These calculated values have been blurred a little, so none is exact

Q: What does approximate HSE06 give for Ti substituting for Hf directly beside a single Si atom replacing Hf in o-HfO2 (Pca21)?
A: The defect-pair binding energy for Si_Hf(-2) + Ti_Hf(-1) → Si_Hf–Ti_Hf(-3) is 0.18 eV.